Machine-learning estimates, not calculations

Compound & Space group & System & Method & Remark & Result \\
\hline
monoclinic Ga2O3 & - & complex formed by a sulfur dopant on an oxygen site and a boron dopant on a gallium site & ML-predicted HSE06 & shallow levels aren't counted & transition level ε(0/2+) measured down from the CBM 2.43 eV \\
monoclinic HfO2 & - & complex formed by a titanium dopant on a hafnium site and a beryllium dopant on a hafnium site & ML-HSE06 & - & pairing energy for (Be_Hf–Ti_Hf) (q = 0) from Be_Hf (q = 0) + Ti_Hf (q = 0) (positive = bound) 0.44 eV \\
α-Al2O3 & R-3c & complex formed by an interstitial nitrogen atom and an iron dopant on an aluminum site & estimated HSE06 & - & pairing energy for (Fe_Al–N_i) (q = +1) from Fe_Al (q = 0) + N_i (q = +1) (positive = bound) 0.58 eV \\
4H-SiC & P63mc & interstitial Cu next to interstitial Li & ML-HSE06 & - & pairing energy for (Cu_i–Li_i) (q = +2) from Cu_i (q = +1) + Li_i (q = +1) (positive = bound) 0 eV \\
monoclinic O2Zr & - & complex formed by a tin dopant on a zirconium site and a magnesium dopant on a zirconium site & ML-predicted HSE06 & - & pairing energy for (Mg_Zr–Sn_Zr) (q = +1) from Mg_Zr (q = +1) + Sn_Zr (q = 0) (positive = bound) 0.33 eV \\
α-quartz SiO2 & P3221 & P on Si's site next to interstitial Si & ML-HSE06 & shallow levels aren't counted & transition level ε(2−/−) measured down from the CBM 0.14 eV \\
B4 OZn & - & complex formed by an interstitial lithium atom and a lanthanum dopant on a zinc site & estimated HSE06 & - & pairing energy for (La_Zn–Li_i) (q = +2) from La_Zn (q = +1) + Li_i (q = +1) (positive = bound) -0.37 eV \\
Si-I & - & complex formed by an interstitial iron atom and an antimony substitutional & ML-HSE06 & shallow levels aren't counted & transition level ε(+/2+) measured from the VBM 0.34 eV \\